Estimated by a model fitted to DFT

Formula & Symmetry & System & Method & Remark & Result \\
\hline
crystalline InGaZnO4, with Ga and Zn ordered in rows & - & complex of a Hf atom occupying an In site and a Sr atom occupying a Zn site & ML-estimated HSE06 & - & complex binding energy for total charge +1 0.15 eV \\
fcc Cu & - & S substituting Cu and migrating via a Cu vacancy & estimated r2SCAN & - & migration barrier 0.75 eV \\
Hf0.5Zr0.5O2 in hafnia's polar orthorhombic form, with Hf and Zr in alternate (001) planes & - & first-neighbour pair formed by the Li-on-Hf substitution and the Li_i defect & ML-HSE06 & - & binding energy of the -2 complex 1.47 eV \\
monoclinic HfO2 & - & Nb on Hf's site next to interstitial Li & ML-HSE06 & - & neutral binding energy 1.45 eV \\
α-quartz SiO2 & - & nearest-neighbor pair of an O_i interstitial and Al on the Si site & ML-predicted HSE06 & - & binding energy (positive if they attract) (Al_Si(0) + O_i(+1) → Al_Si–O_i(+1)) 1.71 eV \\
rutile TiO2 & - & interstitial Co atoms in the +2 charge state & estimated HSE06 & - & diffusion barrier 0.9 eV \\
zinc-blende InP & - & Ga on the P sublattice directly beside the F interstitial & ML-predicted HSE06 & - & binding energy (positive if they attract) (between neutral defects) 1.14 eV \\
wurtzite AlN & - & substitutional Ga on the Al sublattice next to an extra, interstitial Co atom & estimated HSE06 & shallow levels aren't counted & 0/-1 thermodynamic level (from VBM) 5.04 eV \\
SiGe, ordered as zinc blende (the real alloy is random) & - & nearest-neighbor pair of fluorine in place of one germanium atom and substitutional carbon on the silicon sublattice & estimated HSE06 & shallow levels aren't counted & 0/-1 level relative to the VBM 0.88 eV \\
monoclinic ZrO2 & - & nearest-neighbour configuration of the Mo-on-Zr substitution and the H_i defect & ML-HSE06 & shallow levels aren't counted & position of the +1/-1 level above the VBM 3.95 eV \\
cubic Y2O3 & - & Sr at a site normally held by Y and a single Zr atom replacing Y on neighbouring sites & ML-predicted HSE06 & - & energy gain upon Sr_Y(0) + Zr_Y(+1) → Sr_Y–Zr_Y(+1) 0.22 eV \\
4H-SiC & - & Ge on Si's site next to Se on C's site & surrogate HSE06 & shallow levels aren't counted & transition level for +2/+1 relative to the VBM 2.48 eV \\
MgO & Fm-3m & B-on-Mg substitution directly beside C occupying one Mg site & ML-estimated HSE06 & shallow levels aren't counted & ε(0/-1) above the valence band maximum 5.12 eV \\
TaC & Fm-3m & zinc migration by the vacancy mechanism, rock-salt, on C's site, paired with a vacancy of C & ML-predicted r2SCAN & - & long-range migration barrier 3.98 eV \\
α-quartz GeO2 & P3121 & Ti atom occupying a Ge site beside Mg in place of one Ge atom & surrogate HSE06 & shallow levels aren't counted & +2/+1 level below the conduction band minimum 5.11 eV \\
GaSb & F-43m & Co migration by the interstitial mechanism, zinc-blende, charge 0 & surrogate r2SCAN & - & migration energy 0.25 eV \\
bulk 2H-WS2 & - & complex of Cl substituting for S and a vacant W site at nearest-neighbour separation & ML-HSE06 & - & binding energy with pair and constituents neutral 2.65 eV \\
In0.5Ga0.5As, with In and Ga in alternate (001) planes (the real alloy is mostly random) & - & complex of the Al-on-In substitution and a vacancy on the In sublattice at nearest-neighbour separation & ML-estimated HSE06 & - & neutral complex dissociation energy 0.05 eV \\
wurtzite BeO & - & nearest-neighbor pair of substitutional Sc on the Be sublattice and Fe substituting for Be & ML-estimated HSE06 & - & neutral-state association energy 1.8 eV \\
zinc-blende AlAs & - & Cu substituting for Al immediately neighbouring an extra H atom between lattice sites & ML-HSE06 & - & binding energy of the complex formed via Cu_Al(-2) + H_i(+1) → Cu_Al–H_i(-1) 1.41 eV \\
zinc-blende GaAs & F-43m & missing arsenic atom next to a Li_i interstitial & surrogate HSE06 & - & binding energy (positive if they attract) (Fermi level at the conduction band's bottom) 0.98 eV \\
β-Ga2O3 & C2/m & Mg_Ga substitution beside copper in place of one gallium atom & surrogate HSE06 & shallow levels aren't counted & ε(+1/0) above the valence band maximum 0.63 eV \\
theta-Al2O3 & - & N_O substitution next to Zn at an Al site & ML-predicted HSE06 & shallow levels aren't counted & thermodynamic charge transition level (+3/+2) from the valence band 0.12 eV \\
germanium & - & Ca-on-Ge substitution as a nearest neighbour of the C_Ge substitutional defect & ML-estimated HSE06 & shallow levels aren't counted & transition level above valence band (0/-2) 0.29 eV \\
zincite (ZnO) & - & single Be interstitial paired with the Mg_Zn substitutional defect at nearest-neighbour distance & ML-HSE06 & - & pair binding energy (Mg_Zn(0) + Be_i(+2) → Mg_Zn–Be_i(+2)) 0.02 eV \\
SnO2 & P42/mnm & C migration by the interstitial mechanism, rutile, charge 0 & surrogate r2SCAN & - & energy barrier for diffusion (excluding formation) 1.58 eV \\
rhombohedral LaAlO3 & R-3c & vacancy of Al next to a vacancy of La & ML-predicted HSE06 & shallow levels aren't counted & -4/-6 level below the conduction band minimum 3.56 eV \\
fluorite CeO2 & - & first-neighbour pair formed by one Li atom in place of a host Ce atom and one Ca atom in place of a host Ce atom & ML-estimated HSE06 & shallow levels aren't counted & -2/-3 thermodynamic level (from VBM) 1.37 eV \\
Si & Fd-3m & Ru migration by the interstitial mechanism, diamond-cubic, charge +2 & ML-predicted HSE06 & - & migration barrier 1.38 eV \\
bixbyite Sc2O3 & - & Mn(i) [+2] & ML-estimated HSE06 & - & hopping barrier for long-range diffusion 1.68 eV \\
h-BN & P63/mmc & nearest-neighbor pair of Y replacing a B atom and a Mo_B substitution & ML-predicted HSE06 & - & binding energy in the neutral charge state 0.77 eV \\
zinc-blende ZnS & F-43m & substitutional Ga on the S sublattice paired with an In atom occupying a Zn site & ML-estimated HSE06 & - & Fermi-level-dependent binding energy at mid-gap 0.92 eV \\